Estimates, from a fitted model

ML-estimated band gap [eV]:
Cd3Ge2K2Se8 [Aea2]: 2.21
TeI8Au: 1.20
K3Sb2Cl9: 2.87
Li1.8Na0.2S [Fm-3m]: 4.22
N0.98O0.02: 6.75
Sr0.15Ba1.85CoO2Cu2Br2: 2.21
CsK4Mn2BiSe6: 1.46
Cs0.95Rb0.05SmGeSe4 [P212121]: 2.24
KV2H0.03I3O12.97: 2.27
ZnCd3(SeCl2)2: 2.85
La0.85Ce0.15H0.92I2: 2.63
cesium aluminum sulfide (CsAlS2): 4.70
magnesium zinc gallium telluride (Mg1.2Zn1.8Ga2Te6) [C2]: 1.86
LiY3Si2O8Cl2: 6.65
NaRb0.96Ga0.04P2Se8: 2.20
CsCdDyTe3: 1.79
Cs2CdSn3S4Se4 [P2_1/c]: 2.23
gallium lutetium oxide (Ga4Lu2O9): 4.81
Ag3Zn2Ta0.8P0.2O6: 2.58
NaNdCdSe3 [Cmcm]: 2.33
Sc2Se2.98S0.02: 1.45
Ba2NdMg2GaO7: 4.94
gadolinium erbium selenide (GdErSe3): 1.50
EuLiPS0.85Se3.15: 2.09